| compound | theory | remark | valence band offset of In0.625Al0.0625Ga0.3125As with respect to In0.625Al0.375As [eV] |
|---|---|---|---|
| In0.625Al0.0625Ga0.3125As/In0.625Al0.375As heterojunction, pseudomorphic on Al0.8125Ga0.1875As(001) | ML-HSE06 with spin–orbit coupling | this method failed a lab check | 0.16 |